Machine-learning estimates, not calculations

1. HfRu(111) on Rh$_2$P(110): ML-estimated r2SCAN+rVV10 work of separation W$_{sep}$ 4.19 J/m²
2. F-43m SiC(110) on P2/c GdTaO4(010): ML-estimated r2SCAN+rVV10 work of separation W$_{sep}$ 1.46 J/m²
3. P-6m2 TaN(11-20) on I-42d AgGaTe2(101): ML-estimated r2SCAN+rVV10 (remark: this method failed a lab check: work of separation) work of separation W$_{sep}$ 1.74 J/m²
4. P21/m Pt6Si5(001) on F-43m GaSb(110): ML-estimated r2SCAN+rVV10 (remark: this method failed a lab check: work of separation) work of separation W$_{sep}$ 1.74 J/m²
5. YH$_2$(110) on Ag$_2$BaS$_2$(0001): ML-estimated r2SCAN+rVV10 (remark: this method failed a lab check: work of separation) work of separation W$_{sep}$ 1.58 J/m²
6. AlB2-type YSi$_2$(10$\bar{1}$0) on SrPd$_2$(100): ML-estimated r2SCAN+rVV10 work of separation W$_{sep}$ 3.02 J/m²
7. Ta$_5$Ge$_3$(101) on Ag(111): ML-estimated r2SCAN+rVV10 work of separation W$_{sep}$ 2.44 J/m²
8. MnPt(101) on ThTe(110): ML-estimated r2SCAN+rVV10 work of separation W$_{sep}$ 2.48 J/m²
9. Zr$_5$Al$_3$C(10$\bar{1}$0) on CuS$_2$(100): ML-estimated r2SCAN+rVV10 work of separation W$_{sep}$ 4.33 J/m²
10. ZrTe(10$\bar{1}$1) on FeAs$_2$(001): ML-estimated r2SCAN+rVV10 (remark: this method failed a lab check: work of separation) work of separation W$_{sep}$ 2.61 J/m²
11. C2/m Ni3Sn4(001) on P63/mmc Pt2B(10-10): ML-estimated r2SCAN+rVV10 work of separation W$_{sep}$ 2.49 J/m²
12. Cu(001)/Sr$_2$TiO$_4$(001) (K2NiF4 structure): ML-estimated r2SCAN+rVV10 (remark: this method failed a lab check: a work of adhesion's change between two substrates) work of separation W$_{sep}$ 1.07 J/m²
13. Y$_4$C$_5$(010) on VIr$_3$(100): ML-estimated r2SCAN+rVV10 work of separation W$_{sep}$ 4.34 J/m²
14. YIr$_2$(111) on PrBr$_3$(10$\bar{1}$0): ML-estimated r2SCAN+rVV10 (remark: this method failed a lab check: work of separation) work of separation W$_{sep}$ 1.01 J/m²
15. CdGeAs$_2$(101) on KCl(110): ML-estimated r2SCAN+rVV10 work of separation W$_{sep}$ 0.39 J/m²
16. Ir(111)/TiSi$_2$(111) (C54 structure): ML-estimated r2SCAN+rVV10 (remark: this method has passed no lab check, and failed one on pairs that react) work of separation W$_{sep}$ 4.18 J/m²